Surrogate-model predictions

When the interstitial Ni atom in the 0 charge state in ZrO2 (tetragonal) is calculated with estimated r2SCAN, the migration barrier is 1.31 eV.